ML-r²SCAN+rVV10 gives CdSn2 (space group R-3m) a plasma energy of 7.34 eV.
ML-r2SCAN meta-GGA gives Ti5Al11 (space group P4mm) a plasma energy of 2.98 eV.
ML-r2SCAN meta-GGA gives LiMnPtRh3 (space group P4mm) a plasma energy of 4.22 eV.
ML-r2SCAN meta-GGA gives Y3Ni4Ge4 (space group Immm) a plasma energy of 3.30 eV.
ML-r2SCAN meta-GGA predicts that Ca6Sc6Al5Ga6Pt5 (space group Imma) has a plasma energy of 1.99 eV.
ML-r²SCAN+rVV10 gives SrY5Te6 (space group C2/m) a plasma energy of 4.12 eV.
ML-r2SCAN meta-GGA predicts that Sr2FeCuSn4 (space group R3) has a plasma energy of 2.09 eV.
ML-r2SCAN meta-GGA gives LaY2AlC (space group P4/mmm) a plasma energy of 1.22 eV.
ML-r2SCAN meta-GGA gives Th3Nb2Au3Se9 (space group C2/m) a plasma energy of 1.40 eV.
ML-r2SCAN meta-GGA predicts that Si3Ru8B6 (space group Fmmm) has a plasma energy of 3.11 eV.
ML-r2SCAN meta-GGA predicts that HfTi5In2 (space group I4/mmm) has a plasma energy of 2.38 eV.
ML-r2SCAN meta-GGA gives NbHf4Ge (space group F-43m) a plasma energy of 2.18 eV.
ML-r2SCAN meta-GGA predicts that La2InAl (space group P4/mmm) has a plasma energy of 3.41 eV.
ML-r2SCAN meta-GGA gives ScZr3Ge2N2 (space group P3m1) a plasma energy of 4.55 eV.
ML-r2SCAN meta-GGA predicts that Gd4MgP8Ru3 (space group P-1) has a plasma energy of 2.12 eV.
ML-r2SCAN meta-GGA predicts that NbBeSi (space group Immm) has a plasma energy of 4.63 eV.